Predictions of a model fitted to DFT for known or invented materials (not simulated directly)

[ML-r²SCAN+rVV10] RbBa3(CN2)(N3)F4 (space group P-42m): rigidity modulus = 17 GPa
[ML-r2SCAN] AuGaMg3Y3Zn (space group P-6): rigidity modulus = 36 GPa
[ML-r²SCAN+U] Cs3MnV7Cr3O25 (space group Pma2): rigidity modulus = 26 GPa
[ML-r²SCAN+rVV10] Mo9Na2O24Sn2Y2 (space group R3m): rigidity modulus = 44 GPa
[ML-r2SCAN] Hf4NbSn3 (space group I4/mcm): rigidity modulus = 55 GPa
[ML-r²SCAN+U] Mn3Fe4(PO4)6 (space group P-1): rigidity modulus = 51 GPa
[ML-r2SCAN] MgS4Sc2 (space group Cmmm): rigidity modulus = 45 GPa
[ML-r²SCAN+rVV10] NaCoS2 (space group R3m): rigidity modulus = 46 GPa
[ML-r²SCAN+rVV10] O4PoRb4 (space group P-1): rigidity modulus = 11 GPa
[ML-r2SCAN] CrIr3 (space group Pmmn): rigidity modulus = 179 GPa
[ML-r2SCAN] Co3Ga2Sc (space group P-3m1): rigidity modulus = 84 GPa
[ML-r²SCAN+rVV10] AgLa6Rh (space group Amm2): rigidity modulus = 13 GPa
[ML-r2SCAN] AlFSe (space group P-6m2): rigidity modulus = 31 GPa
[ML-r2SCAN] Pd8Bi4S (space group Pmm2): rigidity modulus = 20 GPa
[ML-r²SCAN+U] CoCu7Mn8O21Te3 (space group C2/c): rigidity modulus = 41 GPa
[ML-r2SCAN] Cd2ClLa2 (space group R-3m): rigidity modulus = 18 GPa
[ML-r²SCAN+rVV10] HS2Y (space group R-3m): rigidity modulus = 13 GPa
[ML-r²SCAN+U] CoK2O4Si (space group Pca21): rigidity modulus = 26 GPa
[ML-r2SCAN] SrNb5PtN3 (space group P21): rigidity modulus = 82 GPa
[ML-r²SCAN+D4] N2Sr3 (space group P-3m1): rigidity modulus = 16 GPa
[ML-r2SCAN] La4Mg12Ga5Sn (space group I41/amd): rigidity modulus = 35 GPa
[ML-r²SCAN+rVV10] Ba4Re3Ti (space group Pm-3m): rigidity modulus = 11 GPa
[ML-r2SCAN] Ag3Ca4LaPt4Sm2 (space group Cmcm): rigidity modulus = 23 GPa
[ML-r²SCAN+U] MgO4Y2 (space group Fd-3m): rigidity modulus = 61 GPa
[ML-r²SCAN+rVV10] SnBiAs2 (space group R-3m): rigidity modulus = 36 GPa
[ML-LDA] CHf2Hg2N2Zr2 (space group P-3m1): rigidity modulus = 87 GPa
[ML-r2SCAN] InIr4Sr (space group F-43m): rigidity modulus = 53 GPa
[ML-r2SCAN] B2Co9GePtZn (space group C2/m): rigidity modulus = 77 GPa
[ML-r2SCAN] Ag4Hf15Nb2Ru8Ti (space group F-43m): rigidity modulus = 65 GPa
[ML-r2SCAN] Au4In6Rb (space group P-6m2): rigidity modulus = 20 GPa
[ML-r²SCAN+U] Cd6In2GaFeO12 (space group Fdd2): rigidity modulus = 40 GPa
[ML-r2SCAN] Au2Ba13 (space group P-1): rigidity modulus = 5 GPa